Estimates, from a fitted model

For each compound: ML-estimated forbidden gap [electron volts]; ML-estimated formation enthalpy [eV per atom]
Ba4Ta0.92MoNb1.08O12 is 3.3, -3.05
orthorhombic Ag5Se4Sb (No. 36) is 1.1, -0.17
monoclinic RbNdSiS4 (No. 4) is 3.6, -1.68
BaTbAgTe1.8Se1.2 is 1.5, -1.55
Ag6AsS5Cl is 1.5, -0.20
Ga1.81Sn0.19O3 is 4.8, -2.20
Mn2Te2Se3C3 is 1.5, 0.05
LaAs0.85P0.15 is 0.37, -1.69
LaTlTe2 is 1.3, -1.25
Al0.7B0.3N is 5.9, -1.46
Na3ScS3 is 2.9, -1.65
In0.4Al0.35As0.6P0.65 is 1.0, -0.33
rhombohedral Ca3B3P5 (No. 167) is 1.6, -0.78
Cr2Mn2O7 is 1.2, -2.05
Ba5Tm8Zn4S21 is 2.8, -2.13
Sr0.6Ba0.4O is 4.9, -2.98